Surrogate-model predictions

surrogate r2SCAN+rVV10 predicts that P42/mnm TiO2(110) on Fm-3m Ar(111) has a work of separation (WoS) of 0.17 J/m2.

surrogate r2SCAN+rVV10 predicts that Mg(0001)/TiO2(001) (anatase type) (remark: this method failed a lab check: a work of adhesion's change between two substrates) has an interfacial cleavage energy of 1.23 J/m2.

surrogate r2SCAN+rVV10 predicts that cubic ThN(100) covered by Chevrel-phase Mo3Te4(10-11) has a work of separation (WoS) of 1.69 J/m2.

surrogate r2SCAN+rVV10 predicts that rhombohedral RbHoS2(10-14) covered by hexagonal BeO(10-10) has a work of separation (WoS) of 0.78 J/m2.

surrogate r2SCAN+rVV10 gives tetragonal SrS2(112) covered by cubic BAs(110) a work of separation (WoS) of 0.73 J/m2.

surrogate r2SCAN+rVV10 gives rhombohedral Sb2Te3(0001) covered by orthorhombic GeSe(001) a work of separation (WoS) of 0.24 J/m2.

surrogate r2SCAN+rVV10 predicts that Im-3m W(110) on I-42d AgGaTe2(110) (remark: this method failed a lab check: work of separation) has a work of separation (WoS) of 2.14 J/m2.

surrogate r2SCAN+rVV10 predicts that fcc Pd(111) covered by cubic Pd3Sn(100) has a work of separation (WoS) of 3.42 J/m2.